Output of a DFT surrogate for materials that may not exist (not first-principles results)

We ran ML-r2SCAN meta-GGA on SrPa2Al2Cd4O14 [P2_1, no. 4] and found that its shear modulus μ is 52 GPa.